Learned estimates of DFT results (not simulated directly)

monoclinic MgCuAgSiS4 (Pc), temperature: 300
functional: ML-r2SCAN+rVV10
average lattice thermal conductivity κ_L at 300 K without isotope scattering (Boltzmann transport equation, r2SCAN): 1.40 W m⁻¹ K⁻¹

trigonal Bi2O (P-3m1)
functional: ML-r2SCAN+D4
predicted E_gap: 0.00 eV